Compound, Functional, Remark, Valence band step from β-Al1.25In0.25Ga0.5O3 to β-Al1.5Ga0.5O3 [eV]
"interface of β-Al1.5Ga0.5O3 with β-Al1.25In0.25Ga0.5O3, (−201) orientation, at the in-plane lattice constant of β-Ga2O3", an ML model of a dielectric-dependent hybrid+SOC, this method failed a lab check, -0.25